These calculated values have been blurred a little, so none is exact.

Turning to Al on Ti's site next to interstitial H in rutile TiO2 (P42/mnm) (remark: sensitive to the host's soft mode), the approximate HSE complex binding energy (neutral pair from neutral constituents, energy released on pairing) amounts to 3.20 eV.
The energy of segregation to the interface from within Si$_{0.5}$Ge$_{0.5}$ obtained with approximate r²SCAN for substitutional Sb on Ge or Si sites at the Si$_{0.5}$Ge$_{0.5}$/Si(111) interface (at a coverage of 1.95 × 10¹⁴ atoms cm⁻²) (remark: the alloy is an ordered stand-in) is -0.1 eV.
Evaluating the grain-boundary segregation free energy ΔG$_{seg}$ for ruthenium containing dissolved molybdenum at 900 kelvin with approximate r²SCAN gives about -0.17 eV.
Turning to nitrogen occupying the germanium site at the interface of GaAs grown on (001)-oriented germanium (at a coverage of 1.55 × 10¹⁴ atoms cm⁻²), the approximate r²SCAN interface segregation energy E$_{seg}$ with respect to bulk Ge amounts to about -0.4 eV.
For the LaOBr/PtSe$_2$ vdW heterojunction, the conduction band lineup (top layer measured from the bottom layer) at the approximate r²SCAN+rVV10 with HSE06 band edges level of theory is 2.38 eV.
For C on O's site next to Hf on Ga's site in β-Ga2O3 (C2/m) (remark: the host may rearrange around C_O–Hf_Ga(+3)), the approximate PBE0 metastable trap level E$_t$ − E$_v$ (+3/+4) is 2.59 eV.
The predicted complex binding energy (neutral pair from neutral constituents, energy released on pairing) for a P–In defect pair (P$_{Ge}$–In$_{Ge}$) in diamond-cubic germanium, using approximate HSE, is about 1.6 eV.
Property: work of separation; system: skutterudite IrAs$_3$(110) with a CrB-type TaB(111) overlayer (remark: this method failed a lab check: work of separation); approximate r²SCAN+rVV10 value: about 2.59 J m⁻².
Within the approximate HSE approximation, the trap level E$_t$ − E$_v$ (0/+2) for a vacancy–vacancy defect pair (V$_{O}$–V$_{O}$) in θ-aluminum(III) oxide (C2/m) takes the value 3.68 eV.
This section concerns a Sn–C defect pair (Sn$_{Ga}$–C$_{N}$) in wurtzite gallium mononitride (P6$_3$mc), whose complex binding energy (neutral pair from neutral constituents, energy released on pairing) in approximate HSE is about 3.4 eV.
The approximate HSE prediction for the energy of the Ga-site substitutional defect in the fourth atomic layer on the GaAs side, relative to the primary interface site of Be substituting for Al or Ga at the Al$_{0.5}$Ga$_{0.5}$As/GaAs(001) interface (at a coverage of 1.56 × 10¹⁴ atoms cm⁻²) is about 0.00 eV.
Checked the approximate r²SCAN+rVV10 with HSE06 band edges valence band lineup (film measured from the substrate) for trigonal CaCd$_2$As$_2$(0001) with a rhombohedral ZnTiO$_3$(0001) overlayer and got about -2.90 eV.
[approximate r²SCAN+rVV10 with HSE06 band edges] The valence band lineup (film measured from the substrate) for tetragonal Ba$_2$HfS$_4$(001) with a rhombohedral RbLuSe$_2$(0001) overlayer is 1.6 eV.
